Surrogate-model predictions for possibly hypothetical materials (not simulated directly)

We ran ML-DFT (r2SCAN) on hexagonal Ru$_{3}$SrSb$_{3}$ (space group P6$_{3}$/m, #176) and found that its K$_{0}$ is 83 GPa. When cubic GaIn$_{26}$P$_{27}$ (space group F-43m, #216) is calculated with ML-r2SCAN+rVV10, the K$_{0}$ is 71 GPa. When As4N4Cl8 (space group P42/n) is calculated with ML-r2SCAN+rVV10, the K$_{0}$ is 10.6 GPa. When orthorhombic Ba$_{2}$Zr$_{8}$Al$_{3}$Si$_{10}$Sn$_{2}$ (space group Cmmm, #65) is calculated with ML-DFT (r2SCAN), the K$_{0}$ is 96 GPa.